amorphous Sb82Ta18 oxynitride with 28% N
functional: ML-r2SCAN meta-GGA
remark: a learned potential made the glass
predicted E_gap (incl. tail states): 2.12 eV

F-43m SiGe(110) on P21/m In6S7(001)
functional: ML-r2SCAN+rVV10
remark: this method failed a lab check
ideal work of separation (W_sep): 1.20 J/m2

YCrO3(001) covered by NiO(100)
functional: ML-r2SCAN+rVV10 with HSE06 band edges
valence-band edge of NiO above that of YCrO3: 0.17 eV

monoclinic MnBe12Zn4Ni12Rh3 in Pm
functional: ML-r2SCAN meta-GGA
bulk resistivity at room temperature: 14.3 μΩ cm